At the ML-r2SCAN meta-GGA level, MnRu3 in P-6m2 shows a magnitude of the spin polarisation of the Fermi-level density of states of 0.7 %.